These calculated values have been blurred a little, so none is exact.

Result for the complex formed by an O vacancy and a H interstitial (V_O–H_i) in quartz (silicon dioxide) (P3_221) (remark: v_O–H_i(+3) is lower with its parts further apart; v_O–H_i(+3) may not be converged), approximate HSE level, binding energy (positive if they attract) (Fermi level at the valence band's top): -1.7 eV.
[approximate HSE] The binding energy (positive if they attract) (C_As(-1) + Si_In(+1) → C_As–Si_In(0)) for the complex formed by a C atom occupying an As lattice site and a Si atom occupying an In lattice site (C_As–Si_In) in CuAu-I ordered InGaAs2 (P-4m2, an ordered alloy) (remark: C_As–Si_In(0) can rearrange into a lower defect) is about 0.22 eV.
The approximate HSE value of the binding energy (positive if they attract) (Mg_Si(-1) + S_O(0) → Mg_Si–S_O(-1)) for the complex formed by a Mg atom occupying a Si lattice site and a S atom occupying an O lattice site (Mg_Si–S_O) in α-quartz silicon dioxide (P3_221) is 2.4 eV.
Entry for Be on Ga's site next to Be on Ga's site in wurtzite GaN (P63mc) (remark: the host may rearrange around Be_Ga–Be_Ga(+1)): approximate HSE binding energy (positive if they attract) (Fermi level at the valence band's top) = about 1.3 eV.
For the complex formed by a Hf atom occupying a Si lattice site and a Si-on-N antisite defect (Hf_Si–Si_N) in beta-trisilicon tetranitride (remark: Hf_Si–Si_N(+3) may not be converged), we find the approximate HSE binding energy (positive if they attract) (Hf_Si(0) + Si_N(+2) + h⁺ → Hf_Si–Si_N(+3)) to be 3.2 eV.
The binding energy (positive if they attract) (F_O(+1) + F_i(+1) → F_O–F_i(+2)) for the complex formed by a F atom occupying an O lattice site and a F interstitial (F_O–F_i) in InGaZnO4 (indium gallium zinc oxide) (P2/m, an ordered alloy) (remark: F_i(+1) can rearrange into a lower defect; F_i can rearrange into a lower defect), according to approximate PBE0, is about 0.2 eV.
For Mg on Hf's site next to Y on Hf's site in HfO2 (Pca21) (remark: the host may rearrange around Mg_Hf(+1)), the binding energy (positive if they attract) (Mg_Hf(+1) + Y_Hf(-1) → Mg_Hf–Y_Hf(0)) at the approximate PBE0 level of theory is about 0.9 eV.
What does approximate HSE give for the binding energy (positive if they attract) (Fermi level at mid-gap) of the complex formed by a P atom occupying a Te lattice site and a H interstitial (P_Te–H_i) in sphalerite zinc telluride? about 1.53 eV.
The approximate HSE prediction for the binding energy (positive if they attract) (Zn_Si(-1) + Zn_Si(0) → Zn_Si–Zn_Si(-1)) of the complex formed by a substitutional Zn impurity and a substitutional Zn impurity (Zn_Si–Zn_Si) in diamond cubic elemental silicon is 1.65 eV.
For a gallium–oxygen divacancy (V_Ga–V_O) in InGaZnO4 (indium gallium zinc oxide) (P2/m, an ordered alloy) (remark: the host may rearrange around v_Ga–v_O(+2); a lower state of v_Ga–v_O(+2) may be missing; the host may rearrange around v_Ga(0); v_Ga can rearrange into a lower defect), approximate HSE gives the binding energy (positive if they attract) (v_Ga(0) + v_O(+2) → v_Ga–v_O(+2)) as about 0.94 eV.
The value we adopt for the approximate HSE binding energy (positive if they attract) (F_O(-1) + Ti_Hf(-2) + e⁻ → F_O–Ti_Hf(-4)) of the complex formed by a F atom occupying an O lattice site and a Ti atom occupying a Hf lattice site (F_O–Ti_Hf) in HfSiO4 (hafnium orthosilicate) (I4_1/amd) (remark: some electrons of F_O–Ti_Hf(-4) may be the host's own; the host may rearrange around F_O(-1)) is -0.68 eV.
For the binding energy (positive if they attract) (Al_Zr(-1) + C_O(-2) → Al_Zr–C_O(-3)) of the complex formed by an Al atom occupying a Zr lattice site and a C atom occupying an O lattice site (Al_Zr–C_O) in monoclinic zirconium oxide, approximate r²SCAN yields about -0.5 eV.
Estimated binding energy (positive if they attract) (Cl_S(+1) + v_Mo(-2) → Cl_S–v_Mo(-1)) for the complex formed by a Cl atom occupying a S lattice site and a Mo vacancy (Cl_S–V_Mo) in 2H-molybdenum(IV) sulfide (approximate HSE): about 2.15 eV.
Turning to the complex formed by a Ge atom occupying a Si lattice site and a Ge atom occupying a Si lattice site (Ge_Si–Ge_Si) in 4H-carborundum, the approximate HSE binding energy (positive if they attract) (Fermi level at mid-gap) amounts to about 0.20 eV.
Note that the approximate r²SCAN binding energy (positive if they attract) (Ga_Al(0) + Ti_Al(-1) → Ga_Al–Ti_Al(-1)) for the complex formed by a Ga atom occupying an Al lattice site and a Ti atom occupying an Al lattice site (Ga_Al–Ti_Al) in wurtzite aluminium nitride (P6_3mc) is about -0.21 eV.
Approximate HSE | the complex formed by a substitutional Ge impurity and a C interstitial (Ge_Si–C_i) in elemental silicon-I | binding energy (positive if they attract) (Fermi level at the conduction band's bottom) | about -0.2 eV
Modelling the complex formed by an Al atom occupying a B lattice site and a C atom occupying a N lattice site (Al_B–C_N) in h-boron nitride (P6_3/mmc) with approximate HSE, one finds that the binding energy (positive if they attract) (Fermi level at the valence band's top) is 0.47 eV.
